Estimates, from a fitted model

Table. ML-estimated band gap energy [eV].
Ag2 Ge1 Te7 Tl4 is 0.33
K2 P2 Pt1 S6 is 2.17
In2Se2.1S0.9 is 1.89
cesium lanthanum tin sulfide (CsLaSnS4) (P212121, no. 19) is 2.98
Cl3 Hg3 O2 Rb1 is 2.86
strontium lithium manganese antimonide (SrLi3MnSb3) is 0.43
K2 Li1 P1 S4 is 3.66
Ca3 H2 S16 Sn2 V4 (P21/c, no. 14) is 1.30
BaCu3InTe4 is 1.18
K2Gd2Sb2O9 is 4.00
BiSbTe0.95Se2S0.05 is 0.25
KGeAsS4 is 2.44
BaSe0.08S0.92 is 3.59
AgCdTeO3F is 3.25
Ag1 Ba1 K3 P1 Sb1 is 1.15
calcium cerium neodymium sulfide (CaCe1.84Nd0.16S4) (I-43d, no. 220) is 2.14
Al0.27B0.73N (P63mc, no. 186) is 6.36
gallium indium nitride (Ga0.96In0.04N) is 3.10
GaN0.99S0.01 is 3.31
rubidium europium iodide (Rb3EuI6) (Fm-3m, no. 225) is 2.05
P2 S8 Sb3 Tl1 is 2.04
Zr0.03H0.97N0.93 is 4.57
cesium zinc telluride (Cs2Zn3Te4) is 2.71
beryllium oxide (Be6O5) is 9.54
Br1 La1 Se1 (Pmmn, no. 59) is 3.03
Fe1 K3 O12 Te3 is 2.39
CrSeBr (chromium selenide bromide) is 1.33
Ca9 H3 O23 P3 V2 is 3.96
thallium tin selenide (Tl4SnSe4) is 1.21
CsYBeS3 is 3.52
Ga0.2In1.8Bi4Pb4S13 is 1.10
K0.28Na0.72NO3 is 4.08